Surrogate-model predictions

ML-r2SCAN+rVV10 predicts that PbS(110) deposited on InGaO3(0001) has a work of separation of 0.57 J/m².
ML-r2SCAN+rVV10 predicts that TiSi2(001) (Fddd) deposited on Sr2Si(010) (remark: this method failed a lab check: work of separation) has a work of separation of 1.88 J/m².
ML-r2SCAN+rVV10 predicts that La(111)/NiSi2(111) (remark: this method has passed no lab check, and failed one on pairs that react) has a work of separation of 2.79 J/m².
ML-r2SCAN+rVV10 gives Pt(111)/ZnTiO3(0001) (remark: this method failed a lab check: a work of adhesion's change between two substrates) a work of separation of 1.18 J/m².
ML-r2SCAN+rVV10 predicts that ScAl3(100) deposited on cubic CdS(100) (remark: this method failed a lab check: work of separation) has a work of separation of 1.81 J/m².
ML-r2SCAN+rVV10 predicts that Na2PtO2(001) deposited on ScVO4(100) has a work of separation of 0.71 J/m².
ML-r2SCAN+rVV10 predicts that LiO(0001) deposited on Rb2PtC2(10-10) has a work of separation of 1.25 J/m².
ML-r2SCAN+rVV10 predicts that Rh(111)/Zr-terminated Zr2SnC(0001) (remark: this method has passed no lab check, and failed one on pairs that react) has a work of separation of 5.44 J/m².
ML-r2SCAN+rVV10 predicts that Im-3m Nb(110) on Fd-3m NdMg2(100) has a work of separation of 2.56 J/m².
ML-r2SCAN+rVV10 gives SnS2(0001) deposited on La2O2S(0001) a work of separation of 0.35 J/m².
ML-r2SCAN+rVV10 predicts that ZnIn2Te4(100) deposited on RuAs2(101) has a work of separation of 1.03 J/m².
ML-r2SCAN+rVV10 gives cubic ZnS(111)A deposited on GaP(111)B a work of separation of 2.24 J/m².
ML-r2SCAN+rVV10 gives Cu3Au(111)/diamond-structured C(110) (remark: this method failed its lab check) a work of separation of 2.67 J/m².
ML-r2SCAN+rVV10 gives Ag(111) deposited on TaAs(103) a work of separation of 1.58 J/m².
ML-r2SCAN+rVV10 predicts that bcc W(110) deposited on Ti5Te4(100) has a work of separation of 1.63 J/m².
ML-r2SCAN+rVV10 gives Ir(100) deposited on LaRh(111) a work of separation of 4.16 J/m².
ML-r2SCAN+rVV10 gives Yb(111) deposited on MnAl(001) a work of separation of 2.28 J/m².
ML-r2SCAN+rVV10 gives I-4 ZnGa2Te4(100) on P4/nmm LaSF(001) a work of separation of 0.26 J/m².
ML-r2SCAN+rVV10 gives Re(0001)/C-terminated Ti3AlC(111) (remark: this method has passed no lab check, and failed one on pairs that react) a work of separation of 5.55 J/m².
ML-r2SCAN+rVV10 predicts that BAs(110) deposited on SrCaGe(100) has a work of separation of 0.91 J/m².
ML-r2SCAN+rVV10 predicts that Lu(0001) deposited on AgAlSe2(101) (remark: this method failed a lab check: work of separation) has a work of separation of 2.3 J/m².
ML-r2SCAN+rVV10 gives hexagonal Co(0001) deposited on NdZn(110) a work of separation of 3.13 J/m².
ML-r2SCAN+rVV10 gives ZrRh3(111) deposited on SrAg5(11-21) a work of separation of 2.64 J/m².
ML-r2SCAN+rVV10 predicts that Y2C(0001) deposited on BeO(0001)A (remark: this method failed a lab check: work of separation) has a work of separation of 2.37 J/m².
ML-r2SCAN+rVV10 gives fcc Co(100) deposited on Pd16S7(110) a work of separation of 3.05 J/m².
ML-r2SCAN+rVV10 gives TaN(10-10) (P-6m2) deposited on Cs2O(10-14) (remark: this method failed a lab check: work of separation) a work of separation of 0.75 J/m².
ML-r2SCAN+rVV10 gives Cmcm ZrGe2(001) on Pnna BiNbO4(010) (remark: this method failed a lab check: work of separation) a work of separation of 0.67 J/m².
ML-r2SCAN+rVV10 predicts that Ag(110) deposited on BiSe2(100) (remark: this method failed a lab check: work of separation) has a work of separation of 1.15 J/m².
ML-r2SCAN+rVV10 predicts that V2B3(010) deposited on Ti3SiC2(10-12) has a work of separation of 4.44 J/m².
ML-r2SCAN+rVV10 gives Fm-3m ScSb(100) on Fm-3m Ni(111) a work of separation of 2.72 J/m².
ML-r2SCAN+rVV10 predicts that NbSe2(0001) deposited on RbCl(100) (remark: this method failed a lab check: work of separation) has a work of separation of 0.25 J/m².
ML-r2SCAN+rVV10 gives MgAu(110) deposited on In(101) a work of separation of 1.39 J/m².